Estimated by a model fitted to DFT

At the ML-predicted hybrid DFT (HSE06) level, the P-C pair (P_Zr–C_O) in monoclinic ZrO2 [P21/c] shows a binding energy Eb (n-type limit, EF = Ec, isolated defects minus complex) of 0.14 eV. At the estimated hybrid DFT (HSE06) level, the Re-F pair (Re_Hf–F_O) in monoclinic HfO2 shows a binding energy Eb (F_O^+ + Re_Hf^2- ⇌ (F_O–Re_Hf)^-, isolated defects minus complex) of 0.74 eV.